Estimated by a model fitted to DFT

Task: estimate the estimated r2SCAN+rVV10 result for Sr(001) on top of ZrC(110) (remark: this method has passed no lab check, and failed one on pairs that react).
Answer: separation work 2.16 J/m2

Q: What does estimated r2SCAN+rVV10 give for cubic LaSe(100) deposited on tetragonal Hf₂Si(101)?
A: The ideal work of separation (W_sep) is 1.81 J/m2.

Task: estimate the estimated r2SCAN+rVV10 result for hexagonal ZnS(101̄0) [4H polytype] deposited on ε-GaSe(0001).
Answer: ideal work of separation (W_sep) 0.27 J/m2

Task: estimate the estimated r2SCAN+rVV10 result for tetragonal TaO₂(100) deposited on monoclinic NbAs₂(101̄).
Answer: ideal work of separation (W_sep) 0.73 J/m2

Q: What does estimated r2SCAN+rVV10 give for Cu(111) on top of 4H-structured SiC(101̄0) (remark: this method failed its lab check)?
A: The separation work is 2.86 J/m2.

Task: estimate the estimated r2SCAN+rVV10 result for SnSe(100) [Pnma] deposited on rhombohedral RbErO₂(101̄4).
Answer: ideal work of separation (W_sep) 0.49 J/m2

Q: What does estimated r2SCAN+rVV10 give for cubic Ti₂C(100) deposited on monoclinic CuAl(001)?
A: The ideal work of separation (W_sep) is 2.96 J/m2.

Task: estimate the estimated r2SCAN+rVV10 result for Cu(111) on top of CaZrO₃(001) (remark: this method failed a lab check: a work of adhesion's change between two substrates).
Answer: separation work 1.1 J/m2

Task: estimate the estimated r2SCAN+rVV10 result for cubic BaF₂(111) deposited on rhombohedral LaAlO₃(011̄2).
Answer: ideal work of separation (W_sep) 0.72 J/m2

Task: estimate the estimated r2SCAN+rVV10 result for MAX-phase Ti₂GaN(0001) deposited on SiO₂(001) [I4̄2d] (remark: this method failed a lab check: work of separation).
Answer: ideal work of separation (W_sep) 3.02 J/m2

Q: What does estimated r2SCAN+rVV10 give for cubic Pd₁₆S₇(110) deposited on bcc Mo(110)?
A: The ideal work of separation (W_sep) is 4.04 J/m2.

Task: estimate the estimated r2SCAN+rVV10 result for I41/amd YSi2(101) on C2/c LaNbO4(010) (remark: this method failed a lab check: work of separation).
Answer: ideal work of separation (W_sep) 1.02 J/m2

Q: What does estimated r2SCAN+rVV10 give for α-V₂C(110) deposited on hexagonal TaS₂(0001)?
A: The ideal work of separation (W_sep) is 3.09 J/m2.

Q: What does estimated r2SCAN+rVV10 give for tetragonal Hf₅Te₄(110) deposited on cubic AuZn(110)?
A: The ideal work of separation (W_sep) is 1.4 J/m2.

Task: estimate the estimated r2SCAN+rVV10 result for cubic ScPt₃(111) deposited on cubic NaCl(100) (remark: this method failed a lab check: work of separation).
Answer: ideal work of separation (W_sep) 0.55 J/m2

Task: estimate the estimated r2SCAN+rVV10 result for cubic TmAu(110) deposited on bcc Cr(110).
Answer: ideal work of separation (W_sep) 2.86 J/m2

Q: What does estimated r2SCAN+rVV10 give for L12 VRh₃(110) deposited on tetragonal Sr₂ZnN₂(001) (remark: this method failed a lab check: work of separation)?
A: The ideal work of separation (W_sep) is 2.58 J/m2.

Q: What does estimated r2SCAN+rVV10 give for rhombohedral RbSmSe₂(0001) deposited on tetragonal TmOI(001)?
A: The ideal work of separation (W_sep) is 0.26 J/m2.

Q: What does estimated r2SCAN+rVV10 give for orthorhombic PtF₄(110) deposited on cubic BP(111)B?
A: The ideal work of separation (W_sep) is 3.75 J/m2.

Q: What does estimated r2SCAN+rVV10 give for Fm-3m ScS(100) on Pmn21 Cu3AsS4(010) (remark: this method failed a lab check: work of separation)?
A: The ideal work of separation (W_sep) is 1.54 J/m2.

Q: What does estimated r2SCAN+rVV10 give for cubic FeCo(110) deposited on cubic SrS(100) (remark: this method failed a lab check: work of separation)?
A: The ideal work of separation (W_sep) is 1.01 J/m2.

Task: estimate the estimated r2SCAN+rVV10 result for orthorhombic TiGe₂(001) deposited on rhombohedral PdCoO₂(0001).
Answer: ideal work of separation (W_sep) 5.08 J/m2

Task: estimate the estimated r2SCAN+rVV10 result for L12 NbIr₃(111) deposited on hexagonal AlN(112̄0) (remark: this method failed a lab check: work of separation).
Answer: ideal work of separation (W_sep) 2.88 J/m2

Task: estimate the estimated r2SCAN+rVV10 result for hexagonal MoC(101̄0) deposited on AlB2-type YSi₂(101̄1).
Answer: ideal work of separation (W_sep) 2.76 J/m2